According to ML-r2SCAN meta-GGA, a dilute F impurity in ω-hafnium has an impurity solution energy relative to its pure element of -1.75 eV.
At the ML model of a learned potential level, amorphous Y-doped SiO2 (12 cation % Y) shows a mass per unit volume of 2.49 g/cm3.
At the ML-r2SCAN+rVV10 level, HfS2 (0001) [P-3m1] covered by ZnS (110) [F-43m] (remark: this method failed a lab check) shows a work per unit area to separate the interface into two free surfaces of 0.24 J m-2.
At the ML-r2SCAN meta-GGA level, the Ni host with Mo solute at T = 550 K shows a grain boundary segregation free energy of -0.28 eV.
At the ML-r2SCAN+rVV10 level, Rb2Na2HgP2 (R-3m) shows an estimated bandgap of 1.21 eV.
At the ML-r2SCAN meta-GGA level, the (0001) surface of Ta4Re5MoPtC6 (P-3m1) shows a DFT-r2SCAN adsorption energy of atomic chlorine of -0.80 eV.
According to ML-r2SCAN meta-GGA, the Ir/GaN (000-1) interface has an interface energy E_int of 1.53 J m-2.
According to ML-r2SCAN meta-GGA, Be3Ni on amorphous ZrO2 (remark: a learned potential made the glass; this method failed a lab check) has an effective work function (EWF) of 3.74 eV.
At the ML-r2SCAN+rVV10 with HSE06 band edges level, monolayer MoSSe (S side down) on Au(100) (remark: this method failed a lab check) shows an n-type Schottky barrier of 0.51 eV.
According to ML-r2SCAN+rVV10, amorphous Ge/Nb-doped TiO2 (11 cation % Ge and 7 cation % Nb) (remark: a learned potential made the glass) has a density (d) of 4.01 g/cm3.
According to ML-r2SCAN meta-GGA, a-Zn18.1Sn10.5Si6Ga5.6O59.7 (remark: a learned potential made the glass) has a DC dielectric constant of 11.9.
According to ML-r2SCAN meta-GGA, Ca1 In6 Ni1 (P4/mmm) has an enthalpy of formation of -0.26 eV per atom.
At the ML-r2SCAN meta-GGA level, Ag1 S4 Sb1 Sc1 (R-3m) shows an intraband plasma frequency of 2.05 eV.
At the ML-r2SCAN with HSE06's shift level, a-Al24.9Zn18.8O56.2 (remark: a learned potential made the glass; this method failed a lab check) shows an estimated optical band gap (Tauc) of 3.75 eV.
According to ML-r2SCAN meta-GGA, Au2 Ga5 Mg4 (P2/m) has an intraband plasma frequency of 6.61 eV.
At the ML-r2SCAN+rVV10 level, a-Al18.7Hf16.8Lu1.1O63.4 (remark: a learned potential made the glass) shows an elastic modulus (E) of 153 GPa.